Rough figures, taken from calculations and perturbed at random

La2O3, +1 state of the Cu interstitial, hexagonal | approximate HSE06 | energy barrier for diffusion (excluding formation) (within the (0 0 1) plane) 0.33 eV
Mo [Im-3m], Ta hopping via vacancies, bcc, on Mo's site, paired with a vacancy of Mo | approximate r2SCAN | long-range migration barrier (in all three dimensions) 1.44 eV
zircon, ZrSiO4, Mn atom at an interstitial site, q = +3, unpaired electrons: 4 | approximate HSE06 | hopping barrier for long-range diffusion (along [0 0 1]) 0.39 eV
orthorhombic Si2N2O, Ru interstitial carrying total charge +1, unpaired electrons: 3 | approximate HSE06 | migration barrier (along [0 0 1]) 0.57 eV
TiO2, Mo interstitial carrying total charge +6, rutile | approximate r2SCAN (remark: r2SCAN's barrier changed by +0.97 eV from the smaller supercell to the larger, so it may not be converged in the cell's size) | rate-limiting migration barrier (along [1 -1 0]) 1.33 eV
GaAs [F-43m], nickel migration by the interstitial mechanism, zinc-blende, charge 0 | approximate HSE06 | migration barrier (in all three dimensions) 1.21 eV
SiC, S interstitial, q = 0, 3C | approximate r2SCAN (remark: r2SCAN's barrier changed by +0.32 eV from the smaller supercell to the larger, so it may not be converged in the cell's size) | migration barrier (in all three dimensions) 1.45 eV
BN [P63/mmc], +3 state of interstitially diffusing Al, hexagonal | approximate r2SCAN | long-range migration barrier (within the (0 0 1) plane) 0.29 eV
Al2O3 [C2/m], Fe migration by the interstitial mechanism, θ-phase, charge +3, unpaired electrons: 5 | approximate HSE06 | kinetic barrier to long-range diffusion (along [0 1 0]) 0.31 eV
Y2O3, Al interstitial, q = +3, bixbyite | approximate HSE06 | migration barrier (in all three dimensions) 1.8 eV
Ge (germanium), vanadium diffusing interstitially, q = +1, unpaired electrons: 4 | approximate r2SCAN | migration barrier (in all three dimensions) 0.93 eV
rhombohedral LiTaO3, +4 state of interstitial Ge atoms | approximate r2SCAN | migration barrier (in all three dimensions) 2.38 eV
LaAlO3 [R-3c], interstitial Cl diffusion, rhombohedral, charge +1 | approximate r2SCAN | activation energy for migration (in all three dimensions) 1.61 eV
BAs [F-43m], Y migration by the vacancy mechanism, zinc-blende, on B's site, paired with a vacancy of B, charge -3 | approximate r2SCAN (remark: In r2SCAN the search met a form with two or more host atoms on other elements' sites, 1.8 eV under the path's top) | migration barrier (in all three dimensions) 3.44 eV
Si [Fd-3m], B interstitial [-1], diamond-cubic | approximate HSE06 | long-range migration barrier (in all three dimensions) 0.96 eV
HfSiO4 [I41/amd], +3 state of the Fe interstitial, zircon-type, unpaired electrons: 5 | approximate r2SCAN | rate-limiting migration barrier (along [0 0 1]) 0.18 eV
fluorite CaF2, interstitially diffusing Pt carrying total charge 0 | approximate r2SCAN | long-range migration barrier (in all three dimensions) 0.72 eV
AlN [P63mc], Sb_i carrying total charge -1, wurtzite | approximate r2SCAN (remark: r2SCAN's barrier changed by +0.52 eV from the smaller supercell to the larger, so it may not be converged in the cell's size) | migration barrier (within the (0 0 1) plane) 2.25 eV
zinc-blende ZnSe, +1 state of Co atom at an interstitial site, unpaired electrons: 2 | approximate r2SCAN | activation energy for migration (in all three dimensions) 0.39 eV
Sc2O3, Sc-site Ca with an adjacent Sc vacancy in the -4 charge state, bixbyite | approximate r2SCAN (remark: The guest and the vacancy have formal charges of one sign, so they may repel, and be kept together only by the definition) | migration enthalpy (in all three dimensions) 3.19 eV
WSe2 [P63/mmc], vacancy-assisted N on Se sites (with V_Se) in charge state -1, bulk 2H | approximate r2SCAN | migration barrier (within the (0 0 1) plane) 3.13 eV
fcc Cu, Cu-site Ti with an adjacent Cu vacancy | approximate r2SCAN | diffusion barrier (in all three dimensions) 0.61 eV